Output of a DFT surrogate for materials that may not exist (not first-principles results):

ML-r²SCAN+rVV10 predicts that ZrO(NO2)2 in P2_1/m has a formation energy of -1.42 eV/atom.